ML-r²SCAN gives Ba2CaZn2 (Cmmm) a formation energy of -0.12 eV/atom. ML-r²SCAN predicts that Ag₃ScF₆ (No. 14) has a formation energy of -2.41 eV/atom. ML-r²SCAN gives Mn₄ZnFe₁₂AuN₁₈ (No. 81) a formation energy of -0.16 eV/atom. ML-r²SCAN gives Ti₆Ni₅Ir (No. 12) a formation energy of -0.46 eV/atom.